Estimated by a model fitted to DFT

surrogate HSE predicts that the Cl–Zn complex (Cl_As–Zn_Ga) in GaAs has a binding energy for (Cl_As-Zn_Ga)^{+1} formed from Cl_As^{+2} + Zn_Ga^{-1} (positive means attraction) of 1.01 eV.

surrogate HSE predicts that the Ga–N complex (Ga_Al–N_O) in α-Al2O3 has a binding energy for (Ga_Al-N_O)^{+3} formed from Ga_Al^{0} + N_O^{+3} (positive means attraction) of 0.23 eV.

surrogate HSE predicts that the Sc–Te complex (Sc_Sn–Te_O) in rutile SnO2 (P4_2/mnm, tetragonal) has a binding energy for neutral pair from neutral constituents (positive means attraction) of 1.38 eV.

ML-estimated r²SCAN predicts that migration of the Pd_Ir–V_Ir pair in Ir has a migration barrier of 2.48 eV.

ML-HSE gives the F–Cl complex (F_C–Cl_i) in 4H-SiC (P6_3mc, hexagonal) a binding energy for neutral pair from neutral constituents (positive means attraction) of 4.06 eV.

surrogate HSE predicts that migration of the Mo_Zn–V_Zn pair in zinc-blende ZnS (F-43m, cubic) (q = -3) has a migration barrier of 1.59 eV.

ML-estimated HSE predicts that the Ga–H complex (Ga_Y–H_i) in cubic Y2O3 (Ia-3, cubic) (remark: shallow levels aren't counted) has a double donor level (+1/+2) above Ev of 0.42 eV.

ML-predicted HSE gives the Hf–W complex (Hf_Ga–W_Ga) in GaN a binding energy for Fermi level in the middle of the gap (positive means attraction) of -0.51 eV.

surrogate r²SCAN predicts that interstitial Sb diffusion in fluorite-type CaF2 (Fm-3m, cubic) (q = +1) has a migration barrier of 1.1 eV.

ML-estimated HSE gives the C–Fe complex (C_O–Fe_Hf) in ordered Hf0.5Zr0.5O2 (Pc, monoclinic) (ordered alloy structure) a binding energy for Fermi level at the host's own trapped hole's level (positive means attraction) of 0.83 eV.

ML-HSE predicts that Mg on Ga's site next to interstitial Cu in beta-Ga2O3 (C2/m) has a binding energy for Fermi level at the host's own trapped hole's level (positive means attraction) of 0.44 eV.

ML-predicted r²SCAN predicts that interstitial Pd diffusion in polar orthorhombic HfO2 (Pca2_1, orthorhombic) (q = +1) has a migration barrier of 1.88 eV.

ML-estimated HSE predicts that the Bi–Mo complex (Bi_Ge–Mo_Ge) in Ge has a binding energy for (Bi_Ge-Mo_Ge)^{0} formed from Bi_Ge^{+1} + Mo_Ge^{0} + e⁻ (positive means attraction) of 0.55 eV.

ML-predicted HSE predicts that P on Si's site next to interstitial Co in diamond cubic Si (Fd-3m) (remark: shallow levels aren't counted) has a donor level (0/+1) above Ev of 0.85 eV.

surrogate HSE predicts that Na on B's site next to Re on B's site in BN (F-43m) has a binding energy for (Na_B-Re_B)^{-2} formed from Na_B^{-2} + Re_B^{0} (positive means attraction) of 0.74 eV.

ML-estimated r²SCAN gives interstitial Re diffusion in rhombohedral LaAlO3 (R-3c, rhombohedral) (q = +2) a migration barrier of 1.98 eV.

ML-predicted HSE gives the C–vacancy complex (C_Ti–V_O) in rutile TiO2 (remark: shallow levels aren't counted) a triple donor level (+2/+3) above Ev of 0.47 eV.

ML-estimated HSE predicts that the C–Sc complex (C_O–Sc_Sn) in tetragonal SnO (remark: shallow levels aren't counted) has a transition level (+3/+4) above Ev of 0.19 eV.

ML-estimated HSE gives interstitial Ni diffusion in bulk 2H-WSe2 (P6_3/mmc, hexagonal) (q = +1) a migration barrier of 0.83 eV.

ML-predicted HSE gives the P–Cu complex (P_O–Cu_i) in α-quartz SiO2 a binding energy for neutral pair from neutral constituents (positive means attraction) of 4.49 eV.

ML-HSE predicts that the Sc–H complex (Sc_B–H_i) in cubic BAs (F-43m, cubic) has a binding energy for (Sc_B-H_i)^{-1} formed from Sc_B^{0} + H_i^{-1} (positive means attraction) of 0.41 eV.

estimated HSE gives a complex of substitutional N and interstitial vanadium in C (Fd-3m, cubic) a binding energy for (N_C-vanadium_i)^{0} formed from N_C^{0} + vanadium_i^{0} (positive means attraction) of 3.8 eV.

ML-HSE predicts that the Cl–In complex (Cl_O–In_Mg) in MgO (remark: shallow levels aren't counted) has a double donor level (+1/+2) above Ev of 5.37 eV.

estimated HSE gives the Cl–Na complex (Cl_O–Na_i) in baddeleyite (ZrO2) (remark: shallow levels aren't counted) a double donor level (+1/+2) below Ec of 0.53 eV.